Surrogate-model predictions for possibly hypothetical materials (not first-principles results)

According to ML-r2SCAN+rVV10, K2RbTlSn2Br8 (P21/m) has a volume of 35.0 Å³ per atom.